Properties predicted by machine learning for real and hypothetical materials:

Task: estimate the ML-r²SCAN+rVV10 result for As41Te25Se34 glass (at.%) (remark: a learned potential made the glass).
Answer: density 4.85 g/cm³

Q: What does ML-DFT (r2SCAN) give for a neutral Rh vacancy in Zr5PRh3 in P63/mcm (Rh-rich)?
A: The ΔEf is 2.55 eV.

Q: What does ML-DFT (r2SCAN) give for the Sr2RuZn3(0001) surface in R-3m?
A: The E_vac − EF is 2.25 eV.

Q: What does ML-r²SCAN+rVV10 with HSE06 band edges give for Fm-3m PtSn2(111) on Fm-3m Cs2SnCl6(111) (remark: this method failed a lab check)?
A: The n-SBH is 0.42 eV.

Task: estimate the ML-DFT (r2SCAN) result for YMnGe2Au in P4/nmm.
Answer: elastic shear modulus 38.8 GPa

Q: What does ML-DFT (r2SCAN) give for a dilute Ni impurity in Al in P6_3/mmc?
A: The solution energy E_sol (elemental solute reference) is -0.82 eV.

Task: estimate the ML-r²SCAN+rVV10 result for BaGa3 in Im-3m.
Answer: estimated energy gap 0.00 eV

Task: estimate the ML-DFT (r2SCAN) result for the (10-14) surface of ThB2N in R-3m.
Answer: surface energy 1.39 J/m^2

Q: What does ML-DFT (r2SCAN) give for Sm3HfNi3Ge5Ir9 in Cmmm?
A: The elastic shear modulus is 95 GPa.

Task: estimate the ML-DFT (r2SCAN) result for Si0.84Ta0.16O1.11N0.65 glass (remark: a learned potential made the glass).
Answer: formation energy E_f -2.11 eV/atom

Task: estimate the ML-DFT (r2SCAN) result for non-crystalline MgTaAlLaO$_{x}$N$_{y}$ (Mg:Ta:Al:La = 41:33:18:8, O:N = 64:36) (remark: a learned potential made the glass).
Answer: estimated gap with tail states 2.84 eV

Task: estimate the ML-r²SCAN+rVV10 result for BiSI in P3m1 (remark: without LO-TO splitting).
Answer: highest optical phonon frequency at Γ 260 cm^-1

Task: estimate the ML-hybrid DFT (HSE06) result for an aluminum-for-zinc substitution in ZnGa2S4 in I-4 (remark: further charges may be stable).
Answer: E(+1/0) - E_VBM 3.37 eV

Task: estimate the ML-DFT (r2SCAN) result for the (100) surface of Ca2ThWO4(PO4)2 in I41/amd.
Answer: ionization potential (IP) 7.30 eV

Q: What does ML-r²SCAN+rVV10 give for Zn10H6CaN4O4 in I4_1/amd (remark: without LO-TO splitting)?
A: The highest optical phonon frequency at Γ is 2928 cm^-1.

Q: What does ML-DFT (r2SCAN) give for the FeCo2Ge3(100) surface in Pnma?
A: The surface energy is 1.64 J/m^2.

Q: What does ML-DFT (r2SCAN) give for a dilute Pd solute in W in Im-3m?
A: The solution energy E_sol (elemental solute reference) is 1.48 eV.

Task: estimate the ML-r²SCAN+rVV10 result for the neutral silver vacancy in AgIn3Te5 in Cm (Ag-rich limit).
Answer: ΔEf 0.38 eV

Q: What does ML-hybrid DFT (HSE06) give for CoGaWO6 in P312?
A: The estimated energy gap is 3.18 eV.

Task: estimate the ML-hybrid DFT (HSE06) result for LuCu6O8 in P1.
Answer: estimated energy gap 1.23 eV

Task: estimate the ML-DFT (r2SCAN) result for Rh dissolved in Al at 450 K.
Answer: free energy change per solute atom on segregation from the bulk to grain boundaries -0.52 eV

Q: What does ML-r²SCAN+rVV10 give for K2Sr3Te3S10 in Cc (remark: without LO-TO splitting)?
A: The highest optical phonon frequency at Γ is 372 cm^-1.

Q: What does ML-r²SCAN+rVV10 give for the Zn9Si2As6Se2O18(010) surface in P-1?
A: The ionization potential (IP) is 5.76 eV.

Q: What does ML-r²SCAN+rVV10 give for (BaO)0.742(Sc2O3)0.258 glass (remark: a learned potential made the glass)?
A: The Young's modulus (Y) is 55 GPa.